1. SnHf3O8 (Cm): ML-r²SCAN+U and HSE06 maximum longitudinal piezoelectric strain constant 9 pC/N
2. LiVP2Se6 (P1): ML-r²SCAN+rVV10 and HSE06 maximum longitudinal piezoelectric strain constant 3 pC/N
3. RaTiTeO6 (P312): ML-r²SCAN maximum longitudinal piezoelectric strain constant 1 pC/N
4. SbCoO4 (I41md): ML-r²SCAN and HSE06 maximum longitudinal piezoelectric strain constant 1 pC/N
5. ZnCd3Hg4S8 (I-42d): ML-r²SCAN maximum longitudinal piezoelectric strain constant 12 pC/N
6. MgHgZn2Se4 (I-42m): ML-r²SCAN+rVV10 and r²SCAN maximum longitudinal piezoelectric strain constant 4 pC/N
7. Mg3Be4Zn2Te3S6 (Cc): ML-r²SCAN maximum longitudinal piezoelectric strain constant 2 pC/N
8. Sr6La3Sb3WO21 (Pc): ML-r²SCAN maximum longitudinal piezoelectric strain constant 3 pC/N
9. Ba2HfOF6 (Cc): ML-r²SCAN maximum longitudinal piezoelectric strain constant 6 pC/N
10. Ba5Al2O10 (C2221): ML-PBEsol+U maximum longitudinal piezoelectric strain constant 3 pC/N
11. Ag2MgGeTe3Se (Cm): ML-r²SCAN+rVV10 and r²SCAN maximum longitudinal piezoelectric strain constant 5 pC/N
12. Zr4VO12 (P1): ML-r²SCAN+U and HSE06 maximum longitudinal piezoelectric strain constant 16 pC/N
13. CdAsSi (P212121): ML-r²SCAN maximum longitudinal piezoelectric strain constant 1 pC/N
14. Mn7FeO8 (P212121): ML-r²SCAN maximum longitudinal piezoelectric strain constant 3 pC/N
15. CsAl3O5 (P212121): ML-r²SCAN maximum longitudinal piezoelectric strain constant 2 pC/N
16. AgSc5Se8 (F-43m): ML-r²SCAN maximum longitudinal piezoelectric strain constant 1 pC/N
17. CdInAlTe2Se2 (P1): ML-r²SCAN+rVV10 and r²SCAN maximum longitudinal piezoelectric strain constant 5 pC/N
18. Ba10NaZr3TlO18 (Cc): ML-r²SCAN maximum longitudinal piezoelectric strain constant 4 pC/N
19. CaNdFeSnO6 (P1): ML-r²SCAN+U and HSE06 maximum longitudinal piezoelectric strain constant 3 pC/N
20. Au4SiSe4 (I-42m): ML-r²SCAN+rVV10 and r²SCAN maximum longitudinal piezoelectric strain constant 8 pC/N
21. ZnInAlTe2S2 (P1): ML-r²SCAN+rVV10 and r²SCAN maximum longitudinal piezoelectric strain constant 4 pC/N
22. Ti2Ni2InBi (I-42d): ML-r²SCAN maximum longitudinal piezoelectric strain constant 7 pC/N
23. BeZnS2 (Pmn21): ML-r²SCAN maximum longitudinal piezoelectric strain constant 1 pC/N
24. Y2LuAlNiS7 (P63): ML-r²SCAN and HSE06 maximum longitudinal piezoelectric strain constant 7 pC/N
25. CsSn3O(PO4)(P2O7)2 (Cm): ML-r²SCAN maximum longitudinal piezoelectric strain constant 2 pC/N
26. LiHgAlH6 (P321): ML-r²SCAN maximum longitudinal piezoelectric strain constant 2 pC/N
27. CdGa2SiAs4 (I-42m): ML-r²SCAN maximum longitudinal piezoelectric strain constant 1 pC/N
28. TaFeSeGa (F-43m): ML-r²SCAN maximum longitudinal piezoelectric strain constant 4 pC/N
29. TlCrOBr4 (C2): ML-r²SCAN+rVV10 and r²SCAN maximum longitudinal piezoelectric strain constant 4 pC/N
30. Ni3TeSe6 (R3): ML-r²SCAN+U and HSE06 maximum longitudinal piezoelectric strain constant 5 pC/N
31. SrMgO2 (Pmn21): ML-r²SCAN maximum longitudinal piezoelectric strain constant 13 pC/N
32. Ba2Li4CuP3 (Pc): ML-r²SCAN maximum longitudinal piezoelectric strain constant 4 pC/N